ML-r²SCAN gives Ti4GeC2S [P-6m2] a universal elastic anisotropy index of 0.04. ML-r²SCAN predicts that HfMg2Sn3 [P63/mmc, hexagonal] has an imaginary part of the interband dielectric function at 2 eV of 28.